Formula & Symmetry & Case & Theory & Remark & Result \\
\hline
LaMg on amorphous HfO2 & - & - & ML-r²SCAN & a learned potential made the glass; this method failed a lab check & effective gate work function φ$_m$,eff 3.3 eV \\
Sr26MnO27 & R-3 & (14-50) surface, from the bulk band edges & ML-HSE & - & ionisation energy 3.7 eV \\
amorphous Zr–Ga–O (28.2 at.% Zr, 6.2 at.% Ga and 65.6 at.% O) & - & - & ML-r2SCAN+rVV10 & a learned potential made the glass & ΔE$_f$ -3.4 eV atom⁻¹ \\
Cu & Fm-3m & dilute Ni solute & ML-r²SCAN & - & solution energy referenced to the solute's elemental chemical potential 0.1 eV \\